Provenance: each value below was estimated by a machine-learned model emulating the named method, and none was calculated or measured. Some random noise has been added.

Based on ML-HSE06 hybrid DFT, the binding energy (positive if they attract) (between neutral defects) for P_B-Ru_B in h-boron nitride (P63/mmc) is estimated at 2.2 eV.
The pairing energy (energy released on pairing) for neutral defects that ML-HSE06 hybrid DFT assigns to the antimony–chlorine complex (Sb_As–Cl_As) in zinc-blende GaAs (F-43m, #216) is about 0.3 eV.
The short answer is that the ML-HSE06 hybrid DFT binding energy of the complex (energy released on pairing) for neutral pair from neutral constituents for Mn_i–Sc_i in zinc-blende GaP is 1.38 eV.
As for an O–Pt defect pair (O_i–Pt_i) in zinc-blende gallium phosphide (No. 216), the association energy for neutral pair from neutral constituents (energy released on pairing) with ML-HSE06 hybrid DFT comes out at 1.2 eV.
Using ML-HSE06 hybrid DFT, we find that the binding energy of the complex (neutral pair from neutral constituents, positive means attraction) for Na(Hf)–Hf(i) in m-hafnium oxide is 9.1 eV.
Going by ML-HSE06 hybrid DFT, the binding energy (positive if they attract) (between neutral defects) for vanadium on Ga's site next to interstitial Cr in zinc-blende GaAs (F-43m) should be 2.1 eV.
